Machine-learning estimates, not calculations

Formula; Theory; Remark; Ideal work of separation (W_sep) [J/m2]
Fm-3m Pt(100)/I-42m Cu2CdSiTe4(001) interface; ML-estimated r²SCAN+rVV10; this method failed a lab check: work of separation; 2.3
Cmmm BiTi8O7(010)/P63/mcm Sc5Ge3(10-10) interface; ML-estimated r²SCAN+rVV10; -; 2.36